At the ML-r²SCAN+rVV10 with HSE06 band edges level, monolayer ZrSe₂ in contact with Tl (0001) (remark: this method failed a lab check) shows an electron barrier of 0.21 eV.